# ML estimates for possibly hypothetical materials

Compound & Symmetry & Method & Estimated minimum direct band gap [eV] \\
\hline
nickel cobalt fluoride (NiCoF4) & Cmmm & ML-r2SCAN+U & 3.82 \\
yttrium aluminum sulfide (YAl3S6) & Pbca & ML-r2SCAN & 2.93 \\
ZnTlAlSiAs4 & I-4 & ML-r2SCAN+rVV10 & 0.84 \\
ordered Mg0.75Zn0.25Te & Cm & ML-HSE06+D3 & 2.87 \\